Compound & Method & Remark & Mass density (ρ) [g/cm³] \\
\hline
non-crystalline Sn$_{0.45}$Zn$_{0.29}$Zr$_{0.23}$Ga$_{0.03}$O$_{1.695}$ & ML-r2SCAN+rVV10 & a learned potential made the glass & 6.06 \\